ML-r2SCAN+rVV10 gives Ag2MgSnSe4 (No. 82) an energy separation between the two lowest conduction bands of 2.0 eV. ML-r2SCAN predicts that HfZrSiO6 (No. 29) has an energy separation between the two lowest conduction bands of 0.0 eV. ML-r2SCAN+rVV10 gives K2VSeS2 (No. 12) an energy separation between the two lowest conduction bands of 0.4 eV. ML-r2SCAN+rVV10 predicts that ordered Ba0.5Sr0.5F2 (No. 129) has an energy separation between the two lowest conduction bands of 0.5 eV. ML-r2SCAN gives Li2OsS3 (C2/m) an energy separation between the two lowest conduction bands of 0.2 eV. ML-r2SCAN+rVV10 predicts that Rb4In2Se5 (P-1) has an energy separation between the two lowest conduction bands of 0.7 eV. ML-r2SCAN+rVV10 predicts that CH5FO6 (P21/c) has an energy separation between the two lowest conduction bands of 0.1 eV. ML-r2SCAN+rVV10 gives KRb2Mg2Cl7 (No. 139) an energy separation between the two lowest conduction bands of 0.7 eV. ML-r2SCAN predicts that TiSnSiO6 (No. 111) has an energy separation between the two lowest conduction bands of 0.4 eV. ML-r2SCAN+rVV10 gives Pb3(PO4)2 (R-3m) an energy separation between the two lowest conduction bands of 0.5 eV. ML-r2SCAN+rVV10 predicts that Ho3InS6 (No. 36) has an energy separation between the two lowest conduction bands of 0.1 eV. ML-r2SCAN predicts that KNaMgO2 (C2/c) has an energy separation between the two lowest conduction bands of 2.7 eV. ML-r2SCAN predicts that Ba3Na3Si5H9 (No. 33) has an energy separation between the two lowest conduction bands of 0.0 eV. ML-r2SCAN predicts that rhombohedral PZT (PbZr0.75Ti0.25O3) (No. 161) has an energy separation between the two lowest conduction bands of 0.0 eV. ML-r2SCAN+rVV10 gives Ba15Ca8HgTe24 (No. 164) an energy separation between the two lowest conduction bands of 0.2 eV. ML-r2SCAN gives CsRbMgSn (No. 38) an energy separation between the two lowest conduction bands of 0.4 eV.